Estimates for ideal, clean interfaces

{"formula": "cubic TiN(100) with a tetragonal MoSi2(001) overlayer", "xc": "ML-r2SCAN+rVV10", "ideal work of separation [J m⁻²]": 1.62}
{"formula": "cubic CsF(100) with a tetragonal Ba2CaWO6(001) overlayer", "xc": "ML-r2SCAN+rVV10", "ideal work of separation [J m⁻²]": 1.33}
{"formula": "rhombohedral NaRhO2(10-14) with an α-Al(100) overlayer", "xc": "ML-r2SCAN+rVV10", "remark": "this method failed a lab check: work of separation", "ideal work of separation [J m⁻²]": 2.24}
{"formula": "P-3m1 BaMg2P2(10-11) on P21/c HfO2(10-1)", "xc": "ML-r2SCAN+rVV10", "ideal work of separation [J m⁻²]": 1.21}